# Neural-network predictions for real and hypothetical materials (not calculations)

We ran ML-r²SCAN+rVV10 with HSE06 band edges on the CrN(100) (Fm-3m)/Ta$_3$N$_5$(001) (Cmcm) interface and found that its E$_v$(film) - E$_v$(substrate) is 0.7 eV.
When the Lu$_2$WO$_6$(100) (P2/c)/Cu$_3$TaSe$_4$(100) (P-43m) interface is calculated with ML-r²SCAN+rVV10 with HSE06 band edges, the E$_v$(film) - E$_v$(substrate) is -2.3 eV.
We ran ML-r²SCAN+rVV10 with HSE06 band edges on the BiVO$_4$(001) (Pbcn)/CuInSe$_2$(110) (I-42d) interface and found that its E$_v$(film) - E$_v$(substrate) is -2.7 eV.
We ran ML-r²SCAN+rVV10 with HSE06 band edges on the MgO(100) (Fm-3m)/RuSi(110) (P2$_1$3) interface and found that its E$_v$(film) - E$_v$(substrate) is -3.1 eV.
When the MgAl$_2$Se$_4$(0001) (R-3m)/CdP$_2$(010) (Pna2$_1$) interface is calculated with ML-r²SCAN+rVV10 with HSE06 band edges, the E$_v$(film) - E$_v$(substrate) is -0.9 eV.
When the DyNiSb(110) (F-43m)/CdSnP$_2$(100) (I-42d) interface, fit 3 is calculated with ML-r²SCAN+rVV10 with HSE06 band edges (remark: 4f levels left out), the E$_v$(film) - E$_v$(substrate) is 0.6 eV.
We ran ML-r²SCAN+rVV10 with HSE06 band edges on Cmcm KCuO2(010) on F-43m InAs(111)A and found that its E$_v$(film) - E$_v$(substrate) is -2.1 eV.
We ran ML-r²SCAN+rVV10 with HSE06 band edges on R-3m Bi2Te3(0001) on P63mc InN(10-10) and found that its E$_v$(film) - E$_v$(substrate) is 0.4 eV.